ML estimates for materials that may not exist (not calculations).

ML-r²SCAN with HSE06 band edges gives the GaP(001)–VNi<sub>2</sub>Ga interface (remark: this method failed a lab check) an n-SBH of 1.1 eV.